{"compound": "(102) Ra4CuAsS3 surface", "space_group": "P4/nmm, #129", "method": "an ML model of the study of adsorption in HSE06 (starting from r²SCAN's structures)", "hydrogen adsorption energy calculated with the HSE06 hybrid functional [eV]": 0.15}
{"compound": "(010) chromium diarsenide surface", "space_group": "C2/m, #12", "method": "ML-BEEF-vdW, on RPBE's structures", "energy of adsorption E_ad of nitrogen at the BEEF-vdW level [eV]": 0.60}
{"compound": "Fe2MoAl", "space_group": "Fm-3m", "system": "(111) surface", "method": "ML-DFT-r2SCAN", "energy of nitrogen adsorption with the regularized-restored SCAN (r²SCAN) functional [eV]": -1.53}
{"compound": "(010) yttrium sesquicarbide surface", "space_group": "C2/m, #12", "method": "ML-DFT-r2SCAN", "energy of hydrogen adsorption with the regularized-restored SCAN (r²SCAN) functional [eV]": -0.70}
{"compound": "(110) YScSiTe surface", "space_group": "Cmcm, #63", "method": "an ML model of the study of adsorption in HSE06+D4 (starting from r²SCAN's structures)", "HSE06-D4 E_ad of O [eV]": -1.92}
{"compound": "(0001) TiIr3 surface", "space_group": "P6_3/mmc, #194", "method": "ML-DFT-r2SCAN", "energy of hydrogen adsorption with the regularized-restored SCAN (r²SCAN) functional [eV]": -0.84}
{"compound": "(110) Ca6In2NF surface", "space_group": "Fm-3m, #225", "method": "ML-BEEF-vdW, on RPBE's structures", "energy of adsorption E_ad of oxygen at the BEEF-vdW level [eV]": -2.23}
{"compound": "(-111) Ta2SiO7 surface", "space_group": "P-1, #2", "method": "an ML model of the study of adsorption in HSE06+D4 (starting from r²SCAN's structures)", "E_ads of H2O (HSE06+D4) [eV]": -1.39}
{"compound": "(102) DyZnSn surface", "space_group": "Pnma, #62", "method": "an ML model of the study of adsorption in HSE06+D4 (starting from r²SCAN's structures)", "HSE06-D4 E_ad of O [eV]": -2.35}
{"compound": "(103) CuSn2Te3 surface", "space_group": "Immm, #71", "method": "an ML model of the study of adsorption in HSE06+D4 (starting from r²SCAN+rVV10's structures)", "E_ads of CO (HSE06+D4) [eV]": -0.32}
{"compound": "(001) CaMnSn surface", "space_group": "P4/nmm, #129", "method": "an ML model of the study of adsorption in HSE06 (starting from r²SCAN+rVV10's structures)", "hydrogen adsorption energy calculated with the HSE06 hybrid functional [eV]": 0.50}
{"compound": "(101) Nb11In6O3 surface", "space_group": "I4/mcm, #140", "method": "ML-RPBE", "RPBE-calculated oxygen adsorption energy ΔE_O* [eV]": -2.14}
{"compound": "AgCaF7", "space_group": "P21/c", "system": "(10-2) surface", "method": "an ML model of the study of adsorption in HSE06+D4 (starting from r²SCAN's structures)", "HSE06-D4 E_ad of H [eV]": -2.22}
{"compound": "(100) type-II clathrate Na3Si17 surface", "method": "ML-DFT-r2SCAN", "energy of hydrogen adsorption with the regularized-restored SCAN (r²SCAN) functional [eV]": -0.82}
{"compound": "(11-20) HgZnS2 surface", "space_group": "R3m, #160", "method": "ML-RPBE", "RPBE-calculated hydrogen adsorption energy ΔE_H* [eV]": 0.75}
{"compound": "(01-1) LaY2Sc3Fe3 surface", "space_group": "P1, #1", "method": "ML-RPBE", "RPBE-calculated nitrogen adsorption energy ΔE_N* [eV]": -2.28}
{"compound": "(10-1) Er2BeGe surface", "space_group": "P2_1/m, #11", "method": "an ML model of the study of adsorption in HSE06 (starting from r²SCAN's structures)", "sulfur adsorption energy calculated with the HSE06 hybrid functional [eV]": -3.09}
{"compound": "(110) Tl2CdSiTe4 surface", "space_group": "I-42m, #121", "method": "an ML model of the study of adsorption in HSE06 (starting from r²SCAN's structures)", "ΔE_ads(COOH) at the HSE06 level [eV]": 0.39}
{"compound": "NaTe3", "space_group": "Cmcm", "system": "(100) surface", "method": "ML-DFT-r2SCAN", "energy of nitrogen adsorption with the regularized-restored SCAN (r²SCAN) functional [eV]": 2.08}
{"compound": "(001) titanium trialuminide surface", "space_group": "I4/mmm, #139", "method": "ML-DFT-r2SCAN", "energy of fluorine adsorption with the regularized-restored SCAN (r²SCAN) functional [eV]": -1.85}
{"compound": "(010) Nb2Ga2GeSi surface", "space_group": "Pm, #6", "method": "ML-RPBE", "RPBE-calculated hydrogen adsorption energy ΔE_H* [eV]": -0.11}
{"compound": "(011) Zr2V2FeCo surface", "space_group": "Amm2, #38", "method": "ML-DFT-r2SCAN", "energy of sulfur adsorption with the regularized-restored SCAN (r²SCAN) functional [eV]": -3.80}
{"compound": "Sr2Au3Ge5", "space_group": "Ibam", "system": "(101) surface", "method": "ML-RPBE", "ΔE_OH* (RPBE) [eV]": -0.54}
{"compound": "Zr5TaN6", "space_group": "C2/m", "system": "(10-1) surface", "method": "ML-RPBE", "RPBE-calculated oxygen adsorption energy ΔE_O* [eV]": -1.20}